# Values estimated by a neural network for possibly hypothetical materials (not calculations)

We ran ML-r2SCAN+rVV10 on AgScSe2 (space group R-3m) and found that its isotope-pure κ_ph at T = 300 K, averaged over directions (BTE, r2SCAN) is 1.37 W/(m·K). When LiBaAlF6 (space group P-31c) (at 300 K) is calculated with ML-r2SCAN meta-GGA, the isotope-pure lattice thermal conductivity (LTC) is 1.75 W/(m·K).